Surrogate-model predictions for possibly hypothetical materials.

SrFeClGe in R3m
functional: ML-DFT-r2SCAN
Re ε_r at 633 nm wavelength: 6.8

MgCo6Al5 in Immm
functional: ML-DFT-r2SCAN
Re ε_r at 633 nm wavelength: -1.2